Estimates, from a fitted model

# ML-estimated Debye temperature θ_D [K]; ML-estimated enthalpy of formation [eV/atom]
NaNiPO4 (sodium nickel phosphate), 557 -2.2
AlAgPbS3, 197 -0.74
HfPdNi2, 365 -0.65
GdSi4Co, 482 -0.56
Dy4Se3Pt4, 204 -1.4
HfH8N2Cl6, 222 -1.0
Fe0.8Pt1.2, 299 -0.23
W0.9V0.1S2, 262 -0.9
Ba3FeF8, 276 -3.7
Zr2Ni0.9Fe0.1, 227 -0.35
Sr2CuTe0.46W0.54O6, 391 -2.4
La3SiGe3, 285 -0.8
NdCuGe (space group P6/mmm, no. 191), 301 -0.70
Sn0.2Pt0.8 (space group Pnnm, no. 58), 226 -0.35
Pd2P, 199 -0.52
V3Fe2B3O15, 492 -2.3
HoMn4Tl, 280 -0.14
ZnSiSb2, 280 -0.06
La2YCu2Se2O4, 311 -2.6
TiSbRu (space group P-62m, no. 189), 291 -0.56
NaCdSb (space group P4/nmm, no. 129), 181 -0.38
Pd0.37Rh0.63, 413 0.02
Fe(SbSe2)2, 176 -0.30
Ca4SiSb2, 275 -0.9